# Surrogate-model predictions for real and hypothetical materials

ferroelectric orthorhombic HfO2(110)/Li2Te(111)
functional: ML-r²SCAN+rVV10 with HSE06 band edges
E_v(film) - E_v(substrate): -2.7 eV

BaCu2O2(100)/MgTe(10-10), coincidence cell 2
functional: ML-r²SCAN+rVV10 with HSE06 band edges
E_v(film) - E_v(substrate): 0.1 eV

Li3Sb(100)/GaAs(110)
functional: ML-r²SCAN+rVV10 with HSE06 band edges
E_v(film) - E_v(substrate): 0.6 eV

InGaO3(10-10)/RbTmS2(0001)
functional: ML-r²SCAN+rVV10 with HSE06 band edges
remark: 4f levels left out
E_v(film) - E_v(substrate): -3.0 eV

SnS2(0001)/TlI(111), coincidence cell 3
functional: ML-r²SCAN+rVV10 with HSE06 band edges
E_v(film) - E_v(substrate): -1.7 eV

Ba5Sb4(001)/Si(111), coincidence cell 4
functional: ML-r²SCAN+rVV10 with HSE06 band edges
E_v(film) - E_v(substrate): 0.3 eV

CaTe(100)/YTaO4(010)
functional: ML-r²SCAN+rVV10 with HSE06 band edges
E_v(film) - E_v(substrate): 4.2 eV

NaI(100)/Ca3GeO(011)
functional: ML-r²SCAN+rVV10 with HSE06 band edges
E_v(film) - E_v(substrate): -4.1 eV

SnO2(100)/HfSe2(0001)
functional: ML-r²SCAN+rVV10 with HSE06 band edges
E_v(film) - E_v(substrate): -2.9 eV

Cu2ZnSiTe4(110)/Sb2Te3(0001)
functional: ML-r²SCAN+rVV10 with HSE06 band edges
E_v(film) - E_v(substrate): 0.0 eV

GdVO4(100)/SnO2(110)
functional: ML-r²SCAN+rVV10 with HSE06 band edges
remark: 4f levels left out
E_v(film) - E_v(substrate): -0.4 eV

NbFeSb(110)/La2SiO5(100)
functional: ML-r²SCAN+rVV10 with HSE06 band edges
E_v(film) - E_v(substrate): 3.6 eV

hexagonal ZnS(10-10) [4H polytype]/cubic CdS(110), coincidence cell 2
functional: ML-r²SCAN+rVV10 with HSE06 band edges
E_v(film) - E_v(substrate): 0.0 eV

F-43m SiC(110) on P-421m AgYTe2(001)
functional: ML-r²SCAN+rVV10 with HSE06 band edges
E_v(film) - E_v(substrate): -1.0 eV

SrO(100)/MgTe(10-10)
functional: ML-r²SCAN+rVV10 with HSE06 band edges
E_v(film) - E_v(substrate): -1.3 eV

P-3m1 Rb2PtC2(10-10) on P-31m BaSb2O6(10-12)
functional: ML-r²SCAN+rVV10 with HSE06 band edges
E_v(film) - E_v(substrate): 4.2 eV